Estimates, from a fitted model

Columns: ML-estimated formation enthalpy [eV/atom]; ML-estimated Debye temperature Θ_D [kelvin]; ML-estimated polycrystalline shear modulus [gigapascals]; ML-estimated thermal conductivity [W/(cm K)]
LiO2Tm: -3.28, 430, 60, 0.052
AlNd4O10Sb: -3.34, 435, 65, 0.0144
Hf0.78Ti0.22N: -1.92, 477, 170, 0.433
As4F23Ni6: -2.13, 344, 27.3, 0.0229
Mg0.6Zn2.4N1.95: -0.30, 470, 66, 0.066
Cl3Hg3KP2: -0.77, 148, 11.7, 0.0068
ordered PdSe0.5S1.5: -0.27, 231, 22.8, 0.178
CuMnO3: -1.42, 469, 64, 0.0483
F6Li2Os: -2.47, 350, 25.9, 0.0227
Br8Cu3Sn: -0.66, 143, 8.1, 0.0106
Br3Eu: -2.03, 149, 11.0, 0.0114
Bi2Cu2O5: -1.08, 269, 33.8, 0.0211
HfAu: -0.59, 251, 69, 0.369
AlF9Mg3: -3.89, 615, 56, 0.077
Ba6Co5O15: -2.12, 334, 45.4, 0.0157
Cu2Ta2Te7: -0.33, 170, 20.2, 0.0160